ML estimates for real and hypothetical materials

As3NbO8 (space group #7), paired Nb-on-As and As-on-Nb antisites, charge: 0 by ML-DFT (r2SCAN) → swap energy ΔE_swap for two nearby atoms 1.87 eV
Al2F12Pb3 (space group #14), paired Al-on-Pb and Pb-on-Al antisites, charge: 0 by ML-DFT (r2SCAN) → swap energy ΔE_swap for two nearby atoms 2.87 eV
Mn2RuSn (space group I4/mcm), Mn and Sn on each other's sites, charge: 0 by ML-DFT (r2SCAN) → swap energy ΔE_swap for two nearby atoms 1.08 eV
GeHf2Y (space group #11), paired Y-on-Ge and Ge-on-Y antisites, charge: 0 by ML-DFT (r2SCAN) → swap energy ΔE_swap for two nearby atoms 3.35 eV
ordered Hg0.5Mg0.5S (space group #26), paired Hg-on-Mg and Mg-on-Hg antisites, charge: 0 by ML-DFT (r2SCAN) → swap energy ΔE_swap for two nearby atoms 0.01 eV
Ba2GaO5Sc (space group #46), paired Ga-on-Sc and Sc-on-Ga antisites, charge: 0 by ML-DFT (r2SCAN) → swap energy ΔE_swap for two nearby atoms 0.95 eV
FeNb3S4 (space group #2), paired Fe-on-Nb and Nb-on-Fe antisites, charge: 0 by ML-DFT (r2SCAN) → swap energy ΔE_swap for two nearby atoms 1.78 eV
CuO4Y2 (space group #130), paired Y-on-Cu and Cu-on-Y antisites, charge: 0 by ML-DFT (r2SCAN) → swap energy ΔE_swap for two nearby atoms 2.79 eV